At the ML-r2SCAN+rVV10 level, tetragonal LaOCl(001) deposited on tetragonal Ga2AsP(100) [zincblende (110)] shows a dipole-induced potential shift at the interface of -0.09 eV. According to ML-HSE06 hybrid DFT, SrAlSnN3 [Pmc21] has an estimated band gap with SOC of 2.49 eV. At the ML-r2SCAN meta-GGA level, Ti2CrSi6 [P6322] shows a vibrational Helmholtz free energy at 50 K of 54.4 meV per atom. At the ML-r2SCAN+U level, Mg7O12 [Im-3] shows a modulus of elasticity in tension of 184 GPa.